{"formula": "Bi2Ge2O7", "sg": "C2/m", "case": "Ge vacancy, in the growth that favours it most", "xc": "ML-r2SCAN with HSE06 band edges", "remark": "further charges may be stable", "midgap formation energy [eV]": 2.68}
{"formula": "F2 H10 N2 O1 Si18", "sg": "No. 2", "xc": "ML-r2SCAN+rVV10", "valence-band hole effective mass [m0]": 1.24}
{"formula": "Ba4Pt3", "sg": "I-43d", "case": "(211) surface", "xc": "ML-r2SCAN", "E_surf [J m-2]": 0.51}
{"formula": "ordered LaIn0.2Ga0.8", "sg": "No. 123", "xc": "ML-r2SCAN", "estimated band gap Eg [eV]": 0.00}
{"formula": "Ag2 Pt1 Sr5", "sg": "No. 15", "case": "(30-2) face", "xc": "ML-r2SCAN", "vacuum work function [eV]": 2.63}
{"formula": "Ba1 Ca1 O6 Sn2", "sg": "No. 31", "case": "(110) face", "xc": "ML-r2SCAN", "E_surf [J m-2]": 1.27}
{"formula": "CaTiO3/K0.5Na0.5Ta0.75Nb0.25O3 on K0.5Ag0.5NbO3(001)", "xc": "an ML model of a dielectric-dependent hybrid+SOC", "remark": "this method failed a lab check", "CBO (K0.5Na0.5Ta0.75Nb0.25O3 − CaTiO3) [eV]": -0.29}
{"formula": "Ag2 Ba1 Se4 Sn1", "sg": "No. 23", "case": "gallium substituting for tin (GaSn)", "xc": "ML-HSE06", "remark": "further charges may be stable", "ε(0/1-) − Ev [eV]": 0.01}
{"formula": "Cu21 In7 Sr12", "sg": "No. 11", "case": "(011) face", "xc": "ML-r2SCAN+rVV10", "vacuum work function [eV]": 2.92}
{"formula": "Pb3Ir on amorphous HfSiO4", "xc": "ML-r2SCAN", "remark": "a learned potential made the glass; this method failed a lab check", "effective work function (EWF) [eV]": 4.23}
{"formula": "melt-quenched amorphous Zr-O (37 at.% O, balance Zr, 2.618 g/cm3)", "xc": "ML-r2SCAN", "remark": "a learned potential made the glass", "static relative permittivity εr": 19.4}
{"formula": "IrO2(100)/Ge(100) stack", "xc": "ML-r2SCAN+rVV10 with HSE06 band edges", "remark": "this method failed a lab check", "electron Schottky barrier [eV]": 0.76}
{"formula": "Cd(0001) contact to ML SnS2", "xc": "ML-r2SCAN+rVV10", "energy per unit area to separate the interface into unrelaxed slabs [J m-2]": 0.55}
{"formula": "film of crystalline Ni3Ru on a-Al2O3, interfacial oxygen 7 nm⁻²", "xc": "ML-r2SCAN", "remark": "a learned potential made the glass; this method failed a lab check", "effective work function (EWF) [eV]": 6.19}
{"formula": "Sr0.5Ca0.5Zr0.75Sn0.25O3/Ca0.5Pb0.5SnO3 on BaSnO3(001)", "xc": "an ML model of a dielectric-dependent hybrid+SOC", "remark": "this method failed a lab check", "VBO (Sr0.5Ca0.5Zr0.75Sn0.25O3 − Ca0.5Pb0.5SnO3) [eV]": -1.09}
{"formula": "Al0.75Ga0.25As0.3125Sb0.6875/AlSb0.75As0.25 heterojunction, (001) orientation, at the in-plane lattice constant of In0.0625Ga0.9375Sb", "xc": "ML-HSE06+SOC", "remark": "this method failed a lab check", "VBO (Al0.75Ga0.25As0.3125Sb0.6875 − AlAs0.25Sb0.75) [eV]": 0.11}
{"formula": "Ca1 H3 Na1", "sg": "No. 221", "xc": "ML-r2SCAN", "conduction-band effective mass [m0]": 0.54}
{"formula": "R-3m Ba3V2O8(0001) on C2/c Nb2O5(100)", "xc": "ML-r2SCAN+rVV10 with HSE06 band edges", "VBO (Ba3V2O8 − Nb2O5) [eV]": 0.85}
{"formula": "MgTi2N", "sg": "C2221", "xc": "ML-r2SCAN", "shear modulus G [GPa]": 72}
{"formula": "ordered Mg0.5Zn0.5Se", "sg": "No. 31", "case": "germanium substituting for zinc (GeZn)", "xc": "an ML model of the study of a defect (r2SCAN+rVV10, against HSE06's band edges, with one trapped carrier's self-interaction removed)", "remark": "further charges may be stable", "defect formation energy E_f (EF at midgap, most favorable chemical potentials) [eV]": 1.08}
{"formula": "Ba3Se2F2", "sg": "P21/c", "xc": "ML-r2SCAN", "formation energy from the elements [eV/atom]": -3.08}
{"formula": "melt-quenched amorphous Se-Te-Sb-Si (25 at.% Te, 22 at.% Sb and 15 at.% Si, balance Se)", "xc": "an ML model of a learned potential", "mass per unit volume [g/cm3]": 4.57}
{"formula": "amorphous In19Ag5Se35Te41", "xc": "ML-r2SCAN with HSE06's shift", "remark": "a learned potential made the glass; this method failed a lab check", "estimated Tauc gap [eV]": 0.68}
{"formula": "Ag5 Ni1", "sg": "No. 140", "case": "Ag/Ni site exchange, charge: 0", "xc": "ML-r2SCAN", "E_f (close antisite pair) [eV]": -0.09}
{"formula": "melt-quenched amorphous Ga-Si-Te (21 at.% Si and 14 at.% Te, balance Ga)", "xc": "ML-r2SCAN+rVV10", "remark": "a learned potential made the glass", "E-modulus [GPa]": 70}
{"formula": "Co2 Nb4 Te13", "sg": "No. 119", "case": "(001) face", "xc": "ML-r2SCAN+rVV10", "E_surf [J m-2]": 0.20}
{"formula": "As1 Fr1 O6 Te1", "sg": "No. 149", "xc": "ML-HSE06", "estimated band gap Eg [eV]": 4.65}
{"formula": "Im-3m Na(100) on P21/c SrBiO3(010)", "xc": "ML-r2SCAN+rVV10 with HSE06 band edges", "remark": "this method failed a lab check", "electron Schottky barrier [eV]": -0.09}
{"formula": "Al2 Cu7 Mg21 Na2 O32", "sg": "No. 47", "xc": "ML-r2SCAN", "shear modulus G [GPa]": 108}
{"formula": "ordered Ta0.5Nb2.5Te4", "sg": "No. 6", "case": "(001) face", "xc": "ML-r2SCAN", "E_surf [J m-2]": 0.34}
{"formula": "SnSeS", "sg": "C2/m", "xc": "ML-HSE06+D3", "formation energy from the elements [eV/atom]": -0.45}
{"formula": "Hf1 O5 Si1 Sr1", "sg": "No. 15", "case": "strontium vacancy (VSr), under the most favorable growth conditions for the defect", "xc": "ML-r2SCAN with HSE06 band edges", "remark": "further charges may be stable", "midgap formation energy [eV]": 0.23}